Q: What does ML-r²SCAN give for Sr3Pt7Si2 in R-3m?
A: The optical dielectric constant (real part, 633 nm) is -7.9.

Q: What does ML-r²SCAN give for Mn$_{19}$Pb$_4$As$_{10}$ in P-3m1?
A: The optical dielectric constant (real part, 633 nm) is 5.2.

Q: What does ML-r²SCAN give for Ba$_3$Mg$_{12}$Ag$_4$Ge$_7$ in P1?
A: The optical dielectric constant (real part, 633 nm) is 9.1.

Q: What does ML-r²SCAN give for Y$_2$ScRuC$_3$ in Cmcm?
A: The optical dielectric constant (real part, 633 nm) is 4.6.

Task: estimate the ML-r²SCAN result for Ni$_2$CoSi in P4/mmm.
Answer: optical dielectric constant (real part, 633 nm) -7.2

Task: estimate the ML-r²SCAN result for Nb$_6$FePt in Pm-3.
Answer: optical dielectric constant (real part, 633 nm) -9.7

Q: What does ML-r²SCAN give for CaNiSi$_4$ in Pbam?
A: The optical dielectric constant (real part, 633 nm) is 3.2.

Task: estimate the ML-r²SCAN result for Y$_3$Mg$_2$Zn$_2$ in C2/m.
Answer: optical dielectric constant (real part, 633 nm) -2.6

Task: estimate the ML-r²SCAN result for Mg2HfZn3 in P4/mmm.
Answer: optical dielectric constant (real part, 633 nm) -9.5

Task: estimate the ML-r²SCAN result for Mg$_8$Al$_7$Ni$_8$Pd in P-4m2.
Answer: optical dielectric constant (real part, 633 nm) -7.3

Q: What does ML-r²SCAN give for Sc$_6$Ni$_8$Rh$_8$Si$_7$ in Fm-3m?
A: The optical dielectric constant (real part, 633 nm) is 1.0.

Task: estimate the ML-r²SCAN result for MnFeRu$_2$ in Imm2.
Answer: optical dielectric constant (real part, 633 nm) -3.3